Estimated by a model fitted to DFT

Within ML-r2SCAN+rVV10, CsCl-type TmTl (110) on a bcc Nb (110) substrate is found to have a W_sep of 2.81 J/m². C2/m BaBiO3(010) on P42/nmc ZrO2(100) was studied in ML-r2SCAN+rVV10, where its W_sep equals 1.91 J/m². Within ML-r2SCAN+rVV10, cubic MgPd (110) on a hexagonal TaB2 (10-11) substrate is found to have a W_sep of 2.61 J/m². D8m V5Si3 (100) on a tetragonal TiH2 (112) substrate was studied in ML-r2SCAN+rVV10, where its W_sep equals 3.14 J/m².